two-layer BiLi2Se4 was studied in ML-r²SCAN+rVV10 (remark: this method failed a lab check), where its work of separation equals 0.328 J/m². two-layer CrTe2 was studied in ML-r²SCAN+rVV10 (remark: this method failed a lab check), where its work of separation equals 0.509 J/m². bilayer SnSb2 was studied in ML-r²SCAN+rVV10 (remark: this method failed a lab check), where its work of separation equals 0.385 J/m². bilayer TaFeTe3 was studied in ML-r²SCAN+rVV10 (remark: this method failed a lab check), where its work of separation equals 0.334 J/m². two-layer AuNiS4 was studied in ML-r²SCAN+rVV10 (remark: this method failed a lab check), where its work of separation equals 0.524 J/m². two-layer MnSb2Te4 was studied in ML-r²SCAN+rVV10 (remark: this method failed a lab check), where its work of separation equals 0.314 J/m². Within ML-r²SCAN+rVV10, two-layer Ta2AgS4 (remark: this method failed a lab check) is found to have a work of separation of 0.404 J/m². Within ML-r²SCAN+rVV10, bilayer 1T′-WTe2 (remark: this method failed a lab check) is found to have a work of separation of 0.341 J/m². Within ML-r²SCAN+rVV10, two-layer HfOI2 (remark: this method failed a lab check) is found to have a work of separation of 0.244 J/m². Within ML-r²SCAN+rVV10, two-layer TaOF3 (remark: this method failed a lab check) is found to have a work of separation of 0.387 J/m². Within ML-r²SCAN+rVV10, two-layer Na2Pt(OH)6 (remark: this method failed a lab check) is found to have a work of separation of 0.620 J/m². Within ML-r²SCAN+rVV10, two-layer AlTe (remark: this method failed a lab check) is found to have a work of separation of 0.215 J/m². Within ML-r²SCAN+rVV10, the MgBr2 bilayer (space group No. 164) (remark: this method failed a lab check) is found to have a work of separation of 0.175 J/m². Within ML-r²SCAN+rVV10, two-layer MnO (remark: this method failed a lab check) is found to have a work of separation of 0.434 J/m². two-layer I3S4 was studied in ML-r²SCAN+rVV10 (remark: this method failed a lab check), where its work of separation equals 0.250 J/m². Within ML-r²SCAN+rVV10, two-layer CdAl2S4 (remark: this method failed a lab check) is found to have a work of separation of 0.307 J/m². two-layer MnPS4 was studied in ML-r²SCAN+rVV10 (remark: this method failed a lab check), where its work of separation equals 0.256 J/m². two-layer MnTe was studied in ML-r²SCAN+rVV10 (remark: this method failed a lab check), where its work of separation equals 0.318 J/m². Within ML-r²SCAN+rVV10, two-layer OMoS4 (remark: this method failed a lab check) is found to have a work of separation of 0.285 J/m². two-layer Si2SeS was studied in ML-r²SCAN+rVV10 (remark: this method failed a lab check), where its work of separation equals 0.305 J/m². Within ML-r²SCAN+rVV10, two-layer V3RhS8 (remark: this method failed a lab check) is found to have a work of separation of 0.373 J/m². Within ML-r²SCAN+rVV10, bilayer Ti2SbSe2 (remark: this method failed a lab check) is found to have a work of separation of 0.391 J/m². Within ML-r²SCAN+rVV10, two-layer NaInI4O12 (remark: this method failed a lab check) is found to have a work of separation of 0.756 J/m². Within ML-r²SCAN+rVV10, two-layer TeO2 (remark: this method failed a lab check) is found to have a work of separation of 0.448 J/m².